Output of a DFT surrogate for materials that may not exist

Formula, Symmetry, System, Functional, Remark, Result
a-ZrO2–largely disordered Ni3Hf interface, -, -, ML-r2SCAN meta-GGA, a learned potential made the glass; this method failed a lab check, effective workfunction Φ_eff 3.82 eV
a-Si0.86Y0.08Al0.06O1.93, -, -, ML-r2SCAN meta-GGA, a learned potential made the glass, ΔE_f -2.99 eV atom⁻¹
CsInB2N2, "R-3m, rhombohedral", -, ML-r2SCAN+rVV10, -, predicted band gap 0.00 eV
interface of ZnTe with InxGa1−xAs (x = 0.625) on ZnTe(001), -, -, ML-HSE06 + spin-orbit coupling, this method failed a lab check, conduction band offset ΔE_c (positive if lower in ZnTe) -1.51 eV
Ta3N5(110) with a TaON(100) overlayer, -, -, ML-r2SCAN+rVV10, this method failed a lab check, work of separation per unit area 1.58 J/m^2
a-La0.47Si0.42Ti0.11O1.765, -, -, ML-r2SCAN+rVV10, a learned potential made the glass, mass density 4.67 g/cm3
SrPd4O10, "P-1, triclinic", -, ML-r2SCAN meta-GGA, -, predicted band gap 0.04 eV
NaSr2Si3O8(OH), "P-1, triclinic", F dopant on an O site (FO), ML-DD-RSH-CAM, further charges may be stable, E(-/0) - E_VBM 7.25 eV
a-SiO2/a-HfO2 heterostructure with a ternary oxide interlayer of 50 cation% Rb and 50 cation% Sr, -, -, ML-r2SCAN meta-GGA, a learned potential made the glass; this method failed a lab check; the HfO2 is largely crystalline, shift in threshold voltage -1.766 V
bilayer Td-MoNb2, -, -, ML-r2SCAN+rVV10, this method failed a lab check, separation energy per unit area 0.407 J/m^2
CsCaWReO8(11-1) surface, "P2/c, monoclinic", -, ML-r2SCAN meta-GGA, -, specific surface energy 0.24 J/m^2
a-B0.8Ca0.2O1.4 gate dielectric on GaN, -, -, ML-r2SCAN with hybrid band edges, a learned potential made the glass; this method failed a lab check, conduction band discontinuity (B0.8Ca0.2O1.4 relative to GaN) 3.82 eV
BaCa3Bi3Sb, "Immm, orthorhombic", -, ML-r2SCAN+rVV10, -, predicted band gap 0.00 eV
"a-ZrO2–crystalline PtRu interface, interfacial oxygen 2 nm⁻²", -, -, ML-r2SCAN meta-GGA, a learned potential made the glass, work of separation with slabs frozen at the interface geometry 1.92 J/m^2
amorphous Ge33Si9Se58, -, -, ML-r2SCAN+D3, a learned potential made the glass, ΔE_f -0.22 eV atom⁻¹
cubic C(100) with a SbI3(0001) overlayer, -, -, ML-r2SCAN+rVV10, this method failed a lab check, work of separation per unit area 0.43 J/m^2
KCuS3, P-1, -, ML-r2SCAN meta-GGA, -, predicted band gap 0.97 eV
BaC2O2N4·3H2O(101) surface, "Pnma, orthorhombic", -, ML-r2SCAN meta-GGA, -, specific surface energy 0.24 J/m^2
K6Nb23VO39, "P-42m, tetragonal", -, ML-r2SCAN meta-GGA, -, ΔH_f -2.55 eV atom⁻¹
Ba4Hf6Ti3Cu8Sn4Ge2, "P-62m, hexagonal", "neutral Hf vacancy (VHf), Hf-rich limit", ML-r2SCAN meta-GGA, -, ΔE_f 2.52 eV
a-As21Se23Si9Te47, -, -, ML-r2SCAN+rVV10, a learned potential made the glass, modulus of elasticity in tension 16.5 GPa
WN2H, P3m1, -, ML-GGA-PBEsol, -, predicted band gap 0.00 eV
a-Al0.64Si0.24La0.12O1.62, -, -, ML-r2SCAN meta-GGA, a learned potential made the glass, total dielectric constant (electronic + ionic) 9.2
TbGa3, "Pbam, orthorhombic", -, ML-r2SCAN meta-GGA, -, B_0 77 GPa